* TiIrS4 [P-1]: ML-DFT-r2SCAN static k value 23.0
* TaPtGa [F-43m]: ML-DFT-r2SCAN static k value 24.5
* Zr₂MnSiO₇ [Cmc2₁, no. 36]: ML-r2SCAN+U, with HSE06's ε∞ static k value 16.8
* Lu₂PtO₅ [Cmc2₁, no. 36]: ML-r2SCAN0 static k value 11.1
* MgZn₂Te₃ [Cc, no. 9]: ML-r2SCAN+rVV10 static k value 9.2
* Zr2N2O [P63/mmc]: ML-DFT-r2SCAN static k value 30.3
* K₂LaNb₅O₁₅ [P4/mbm, no. 127]: ML-DFT-r2SCAN static k value 143
* MgGaAsTe [Pna21]: ML-r2SCAN+rVV10 static k value 10.3